Estimates for ideal, clean interfaces

With ML-predicted r²SCAN+rVV10, we obtain for hexagonal YGa2(10-11) deposited on tetragonal Ba2Nb5O9(001) a work of separation of 1.39 J/m².
Calculations on cubic ZrN(100) deposited on B20 PdGa(110) with ML-predicted r²SCAN+rVV10 yield a work of separation of 2.21 J/m².
Calculations on orthorhombic SrZrO3(001) deposited on cubic Mg2Sn(110) with ML-predicted r²SCAN+rVV10 yield a work of separation of 1.28 J/m².
Calculations on trigonal Pd3P2S8(0001) deposited on rhombohedral InSe(0001) with ML-predicted r²SCAN+rVV10 yield a work of separation of 0.13 J/m².
Calculations on C15 ScNi2(100) deposited on bcc W(100) with ML-predicted r²SCAN+rVV10 yield a work of separation of 4.94 J/m².
Calculations on bcc Mo(110) deposited on hexagonal LaZn5(11-21) with ML-predicted r²SCAN+rVV10 yield a work of separation of 3.38 J/m².
Calculations on Cmcm YSi(111) on Cm InGa3N4(010) [wurtzite (11-20)] with ML-predicted r²SCAN+rVV10 (remark: this method failed a lab check: work of separation) yield a work of separation of 1.88 J/m².
With ML-predicted r²SCAN+rVV10, we obtain for fcc Pt(100) deposited on hexagonal Mg(0001) a work of separation of 4.51 J/m².
With ML-predicted r²SCAN+rVV10, we obtain for P63/mmc Be(10-10) on Im-3m Ta(110) a work of separation of 4.73 J/m².
Calculations on trigonal La2O3(01-11) deposited on rhombohedral NaLuS2(0001) with ML-predicted r²SCAN+rVV10 yield a work of separation of 0.6 J/m².
With ML-predicted r²SCAN+rVV10, we obtain for Pm-3m Sr3SnO(100) on P21/m HfSe3(001) (remark: this method failed a lab check: work of separation) a work of separation of 1.61 J/m².
With ML-predicted r²SCAN+rVV10, we obtain for Heusler Co2MnSn(111) deposited on orthorhombic Pt3Ge2(001) a work of separation of 3.33 J/m².
With ML-predicted r²SCAN+rVV10, we obtain for Fm-3m Cu(111) on F-43m ZnS(111)A (remark: this method failed a lab check: work of separation) a work of separation of 1.19 J/m².
Calculations on the PdSi(011)/RuAl(110) interface with ML-predicted r²SCAN+rVV10 (remark: this method has passed no lab check, and failed one on pairs that react) yield a work of separation of 3.12 J/m².
With ML-predicted r²SCAN+rVV10, we obtain for orthorhombic AlGaN2(100) [wurtzite (11-20)] deposited on orthorhombic Sr2Sn(100) a work of separation of 1.25 J/m².
Calculations on cubic NbO(100) deposited on tetragonal Ga2Te5(121) with ML-predicted r²SCAN+rVV10 (remark: this method failed a lab check: work of separation) yield a work of separation of 2.31 J/m².
With ML-predicted r²SCAN+rVV10, we obtain for hexagonal Hf(0001) deposited on zinc-blende AlSb(111)A (remark: this method failed a lab check: work of separation) a work of separation of 2.52 J/m².
With ML-predicted r²SCAN+rVV10, we obtain for P63/mmc Ho(10-11) on Fm-3m GdSb(100) a work of separation of 2.12 J/m².
With ML-predicted r²SCAN+rVV10, we obtain for I-42d MgSiAs2(110) on P4/nmm LaSF(101) a work of separation of 0.98 J/m².
With ML-predicted r²SCAN+rVV10, we obtain for cubic YZn(100) deposited on rhombohedral Pt2Te3(0001) a work of separation of 2.1 J/m².
With ML-predicted r²SCAN+rVV10, we obtain for hexagonal AlB2(10-11) deposited on hexagonal NbN(10-12) a work of separation of 3.49 J/m².
Calculations on fcc Ag(100) deposited on tetragonal CuInSe2(101) with ML-predicted r²SCAN+rVV10 (remark: this method failed a lab check: work of separation) yield a work of separation of 1.09 J/m².
Calculations on rhombohedral RbHoS2(0001) deposited on hexagonal CaAgP(10-10) with ML-predicted r²SCAN+rVV10 yield a work of separation of 1.08 J/m².
With ML-predicted r²SCAN+rVV10, we obtain for orthorhombic Ni2Ge(101) deposited on tetragonal NbAs(001) a work of separation of 4.02 J/m².
Calculations on orthorhombic Ru5Si3(100) deposited on rhombohedral Y6WO12(11-20) with ML-predicted r²SCAN+rVV10 (remark: this method failed a lab check: work of separation) yield a work of separation of 1.81 J/m².
Calculations on hexagonal MnSb(10-11) deposited on rhombohedral SrNiF6(11-20) with ML-predicted r²SCAN+rVV10 (remark: this method failed a lab check: work of separation) yield a work of separation of 2.52 J/m².
With ML-predicted r²SCAN+rVV10, we obtain for monoclinic ScAl3N4(010) [wurtzite (11-20)] deposited on orthorhombic InGaN2(010) [wurtzite (10-10)] a work of separation of 1.89 J/m².
With ML-predicted r²SCAN+rVV10, we obtain for orthorhombic MgSiN2(100) deposited on SiO2(001) (I-42d) a work of separation of 2.47 J/m².
With ML-predicted r²SCAN+rVV10, we obtain for Pm-3m PdCu3(100) on Fd-3m Fe3O4(100) a work of separation of 1.71 J/m².
Calculations on fluorite-type NiSi2(111) deposited on orthorhombic NbB(010) with ML-predicted r²SCAN+rVV10 yield a work of separation of 4.18 J/m².
With ML-predicted r²SCAN+rVV10, we obtain for cubic ZrB12(100) deposited on orthorhombic Ca2Sn(001) (remark: this method failed a lab check: work of separation) a work of separation of 2.08 J/m².
With ML-predicted r²SCAN+rVV10, we obtain for tetragonal InBi(102) deposited on cubic ScAl3(111) a work of separation of 1.05 J/m².